These calculated values have been blurred a little, so none is exact

[approximate r2SCAN meta-GGA] zircon-type hafnium silicate, diffusion of the F_O-V_O complex, triply positive (remark: The guest and the vacancy have formal charges of one sign, so they may repel, and be kept together only by the definition; The r2SCAN search in 324 sites also met a path whose top is at only about 1.7 eV): migration barrier (in all three dimensions) = 2.58 eV
[approximate HSE06 hybrid DFT] zinc-blende Si₀.₅Ge₀.₅, H–H complex (Hᵢ–Hᵢ), atomically ordered alloy: binding energy (positive if they attract) (between neutral defects) = 2.41 eV
[approximate HSE06 hybrid DFT] 4H-silicon carbide (P6₃mc), N–P complex (Nᵢ–P_Si) (remark: N_i can rearrange into a lower defect): binding energy (positive if they attract) (P_Si(+1) + N_i(0) → P_Si–N_i(+1)) = 0.28 eV
[approximate r2SCAN meta-GGA] rhombohedral lanthanum aluminate, diffusion of interstitial Br, singly negative: migration barrier (in all three dimensions) = 0.94 eV
[approximate HSE06 hybrid DFT] rutile germanium dioxide, H–Al complex (Hᵢ–Al_Ge): binding energy (positive if they attract) (Al_Ge(-1) + H_i(+1) → Al_Ge–H_i(0)) = 0.56 eV
[approximate r2SCAN meta-GGA] silicon, diffusion of interstitial Ta, singly positive, unpaired electrons: 2: migration barrier (in all three dimensions) = 1.6 eV
[approximate HSE06 hybrid DFT] gallium arsenide, Se–O complex (SeAs–OAs) (remark: the host may rearrange around O_As–Se_As(0)): binding energy (positive if they attract) (between neutral defects) = 1.2 eV
[approximate HSE06 hybrid DFT] baddeleyite-type hafnium oxide, oxygen divacancy (VO–VO): binding energy (positive if they attract) (v_O(0) + v_O(0) → v_O–v_O(0)) = -0.06 eV
[approximate r2SCAN meta-GGA] Y2O3 (Ia-3), In migration by the interstitial mechanism, bixbyite, charge +1: migration barrier (in all three dimensions) = 1.67 eV
[approximate HSE06 hybrid DFT] wurtzite beryllium oxide, vacancy–B complex (VO–BBe) (remark: B_Be–v_O(-5) can rearrange into a lower defect; B_Be–v_O(-5) is lower with its parts further apart; some electrons of B_Be–v_O(-5) may be the host's own; B_Be–v_O(-5) may not be converged; B_Be–v_O can rearrange into a lower defect): binding energy (positive if they attract) (B_Be(-3) + v_O(-2) → B_Be–v_O(-5)) = 0.48 eV
[approximate r2SCAN meta-GGA] β-gallium oxide, diffusion of interstitial Mo, net charge +4, unpaired electrons: 2 (remark: r2SCAN's barrier changed by +0.31 eV from the smaller supercell to the larger, so it may not be converged in the cell's size; In r2SCAN a form with the displaced host atom further from the guest, or the host further rearranged, lies up to 0.3 eV below the lowest compact form): migration barrier (along [0 0 1]) = 1.32 eV
[approximate HSE06 hybrid DFT] magnesium oxide, substitutional B impurity at the Mg site (BMg): transition level above valence band (0/-1) = 6.54 eV
[approximate HSE06 hybrid DFT] gallium nitride, Be–As complex (BeGa–AsN) (remark: As_N–Be_Ga can rearrange into a lower defect): binding energy (positive if they attract) (As_N(+1) + Be_Ga(0) → As_N–Be_Ga(+1)) = 1.99 eV
[approximate HSE06 hybrid DFT] aluminum nitride, Sc–Li complex (ScAl–LiAl): binding energy (positive if they attract) (Li_Al(+1) + Sc_Al(0) → Li_Al–Sc_Al(+1)) = 0.08 eV
[approximate HSE06 hybrid DFT] cubic cuprous oxide (Pn-3m), vacancy–Na complex (VCu–NaCu) (remark: the host may rearrange around v_Cu(0)): binding energy (positive if they attract) (between neutral defects) = 0.56 eV
[approximate HSE06 hybrid DFT] monoclinic ordered Hf₀.₅Zr₀.₅O₂ (Pc), La–Ga complex (LaZr–GaHf), atomically ordered alloy (remark: the host may rearrange around Ga_Hf–La_Zr(0)): binding energy (positive if they attract) (between neutral defects) = 1.31 eV
[approximate HSE06 hybrid DFT] α-quartz SiO2 (P3221), As on Si's site next to interstitial H: binding energy (positive if they attract) (Fermi level at the conduction band's bottom) = -0.56 eV
[approximate HSE06 hybrid DFT] alpha-alumina, Y–Mg complex (YAl–MgAl): binding energy (positive if they attract) (between neutral defects) = 0.47 eV
[approximate HSE06 hybrid DFT] monoclinic zirconia, Nb–F complex (NbZr–FO): binding energy (positive if they attract) (F_O(+1) + Nb_Zr(0) → F_O–Nb_Zr(+1)) = 0.19 eV
[approximate HSE06 hybrid DFT] germanium, P–Al complex (PGe–AlGe): binding energy (positive if they attract) (Al_Ge(-1) + P_Ge(+1) → Al_Ge–P_Ge(0)) = 0.83 eV
[approximate HSE06 hybrid DFT] aluminum arsenide, Si–O complex (SiAl–OAs): binding energy (positive if they attract) (O_As(0) + Si_Al(+1) → O_As–Si_Al(+1)) = 0.5 eV
[approximate r2SCAN meta-GGA] ZnTe (F-43m), Si migration by the interstitial mechanism, zinc-blende, charge +2: migration barrier (in all three dimensions) = 1.26 eV
[approximate HSE06 hybrid DFT] cubic diamond (carbon), Mg–Ge complex (MgC–GeC): binding energy (positive if they attract) (between neutral defects) = 2.7 eV
[approximate r2SCAN meta-GGA] β-silicon nitride, diffusion of interstitial As, singly positive: migration barrier (along [0 0 1]) = 0.13 eV